Machine-learning estimates, not calculations

[ML-predicted r2SCAN+rVV10] cubic RuAl(100) on an orthorhombic HfSi₂(010) substrate: work of separation = 6.3 J m⁻²
[ML-predicted r2SCAN+rVV10] hexagonal MoC(11-20) on a monoclinic Pt₃Si(11-1) substrate: work of separation = 4.32 J m⁻²